Read every value below as a machine-learned estimate of what the stated method would give, not as a calculation or measurement. Some random noise has been added.

Here the Eb for neutral pair from neutral constituents (energy released on pairing) for a defect pair of the gallium vacancy and gold at an interstitial site in CuAu-type InGaAs2 (compositionally ordered alloy) is given by ML-hybrid DFT (HSE06) as 2.74 eV.
For Ta replacing Zr next to Fe replacing Zr in monoclinic zirconium oxide (P21/c), the ML-hybrid DFT (HSE06) pairing energy (energy cost of separating the pair) for neutral defects is about 3.86 eV.
For reference, the ML-DFT (r2SCAN) energy of segregation (dopant at the optimal interface site minus dopant in the semiconductor) for Na on Ge(110) with an interstitial molybdenum atom at the interface (remark: an idealized interface) is -2.2 eV.
In ML-DFT (r2SCAN), the segregation energy (negative when the best interface site is more stable than a site inside the semiconductor) associated with V3Ge on Si(110) with a single carbon interstitial at the interface (remark: an idealized interface) is -1.57 eV.
Method: ML-hybrid DFT (HSE06); property: binding energy (positive if they attract) (between neutral defects); structure: a complex of a Se-for-As substitution and a Nb-for-B substitution in cubic AsB; value: 1.0 eV.
The ML-DFT (r2SCAN) prediction for the impurity-modified work of separation of the Cr(110)/anti-CdI2-type Ta2C(0001) interface after the addition of fluorine at a coverage of 0.69 ML (remark: not checked against measurements) is 1.1 J m⁻².
ML-DFT (r2SCAN) relaxed work of separation for the Al(001)/Ti-terminated aluminium diboride-type TiB2(0001) interface after the addition of sulfur at an areal density of 13.7 nm^-2 (remark: not checked against measurements): 1.3 J m⁻².
The ML-DFT (r2SCAN) value of the bulk-to-interface transfer energy (dopant energy at the best interface site minus that in the semiconductor) for RhO2 on Ge(111) with sulfur occupying one Ge site at the interface (remark: an idealized interface) is about -2.77 eV.
With the ML-r²SCAN+rVV10 functional, the work of adhesion (energy per area to part the interface into relaxed surfaces, leaving the impurity where the energy is lower) for Mo(110) on Mo-terminated cubic perovskite-type SrMoO3(001) with 6.4 atoms of fluorine per square nanometre trapped beneath the film (remark: this method has passed no lab check, and failed one on pairs that react) works out to 1.51 J m⁻².
